Neural-network predictions for real and hypothetical materials (not calculations):

Compound & Method & Remark & Mass density (ρ) [g/cm^3] \\
\hline
amorphous Ti68Zr12Hf20 & ML-r2SCAN & a learned potential made the glass & 6.96 \\
amorphous Si53Al36Hf11 oxide & ML-r2SCAN+rVV10 & a learned potential made the glass & 3.25 \\
amorphous Y$_{0.57}$Ti$_{0.37}$Al$_{0.06}$O$_{1.69}$ & ML-r2SCAN+rVV10 & a learned potential made the glass & 4.69 \\
a-AlBaZrSiOx (Al:Ba:Zr:Si = 74:12:10:4) & ML-r2SCAN+rVV10 & a learned potential made the glass & 3.69 \\
amorphous S82W18 oxide & ML-r2SCAN+rVV10 & a learned potential made the glass & 3.58 \\
amorphous Bi$_{0.61}$La$_{0.28}$Si$_{0.11}$O$_{1.56}$ & ML-r2SCAN+rVV10 & a learned potential made the glass & 7.23 \\
amorphous Ge47Se49In4 & ML-r2SCAN+rVV10 & a learned potential made the glass & 4.89 \\
amorphous Sb87Si13 oxide & ML-r2SCAN+rVV10 & a learned potential made the glass & 5.27 \\
amorphous Si60Sn40 oxide & ML-r2SCAN+rVV10 & a learned potential made the glass & 3.75 \\
amorphous Al61C32B7 oxide & ML-r2SCAN+rVV10 & a learned potential made the glass & 2.92 \\
amorphous Ge$_{0.71}$B$_{0.18}$Ca$_{0.11}$O$_{1.8}$ & ML-r2SCAN+rVV10 & a learned potential made the glass & 3.60 \\
amorphous Al50B24Si23Ni3 oxide & ML-r2SCAN+rVV10 & a learned potential made the glass & 2.61 \\
a-SiTiBOx (Si:Ti:B = 49:42:9) & ML-r2SCAN+rVV10 & a learned potential made the glass & 2.74 \\
amorphous As$_{0.12}$Te$_{0.23}$Se$_{0.6}$S$_{0.05}$ & ML-r2SCAN+rVV10 & a learned potential made the glass & 4.63 \\
amorphous Si44Hf33Lu23 oxide & ML-r2SCAN+rVV10 & a learned potential made the glass & 6.12 \\
amorphous Cu$_{0.7}$Zr$_{0.19}$Al$_{0.11}$ & ML-r2SCAN & a learned potential made the glass & 7.64 \\
amorphous aluminum lanthanum hafnium yttrium oxynitride (La/(Al+La+Hf+Y) = 0.26, Hf/(Al+La+Hf+Y) = 0.06, Y/(Al+La+Hf+Y) = 0.05, N/(N+O) = 0.23) & ML-r2SCAN+rVV10 & a learned potential made the glass & 4.74 \\
amorphous Zn$_{0.77}$W$_{0.12}$In$_{0.11}$O$_{1.29}$ & ML-r2SCAN+rVV10 & a learned potential made the glass & 6.14 \\
amorphous Hf$_{0.36}$Ga$_{0.35}$In$_{0.29}$O$_{1.68}$ & ML-r2SCAN+rVV10 & a learned potential made the glass & 7.32 \\
amorphous Zn86P8Ge6 oxide & ML-r2SCAN+rVV10 & a learned potential made the glass & 5.14 \\
amorphous Al68Y14Zr13Si5 oxide & ML-r2SCAN+rVV10 & a learned potential made the glass & 3.81 \\
amorphous W$_{0.61}$P$_{0.17}$N$_{0.22}$ & ML-r2SCAN & a learned potential made the glass & 14.49 \\
amorphous Mo44Cu23B33 & ML-r2SCAN & a learned potential made the glass & 8.58 \\
amorphous Si$_{0.52}$K$_{0.33}$B$_{0.08}$Zr$_{0.07}$O$_{1.47}$ & ML-r2SCAN+rVV10 & a learned potential made the glass & 2.43 \\